PdGa₄O₈ in Cmmm, #65, (131) facet | ML-r²SCAN+U+rVV10 | E_vac − E_VBM 6.90 eV
ZnNa₂SiTe₄ in I4̄2m, #121 | ML-r²SCAN | high-frequency dielectric constant ε_∞ (r2SCAN) 7.40
Pnnm Pd₂B (101)/R3̄m Bi₂Se₃ (0001) stack | ML-r²SCAN+rVV10 with HSE06 band edges (remark: this method failed a lab check) | Schottky barrier to the conduction band -0.73 eV
AlTc₃ in Pmm2, #25 | ML-r²SCAN | bulk modulus B_0 260 GPa
GaSc₂O₄ in C2/m, #12, Oᵢ | ML-r²SCAN with HSE06 band edges (remark: further charges may be stable) | trap level E_t − E_v (0/+1) 0.88 eV
LiNaFr₂Se₂ in Ibam, #72 | ML-r²SCAN+rVV10 | CBM effective mass 0.249 m_0
Ba4Hf2AgPS9 in P1 | ML-HSE06 | electronic dielectric constant 5.72
FeRhO₂ in Cmce, #64 | ML-HSE06 | predicted energy gap 0.04 eV